Estimates from a network trained on simulations for materials that may not exist:

Calculations on CaY2Ag3In3 (space group Amm2) with ML-r²SCAN yield an interband ε2 (2 eV) of 16.9.
Calculations on TaAu₄Al₈Si (space group P4mm, tetragonal) with ML-r²SCAN yield an interband ε2 (2 eV) of 17.2.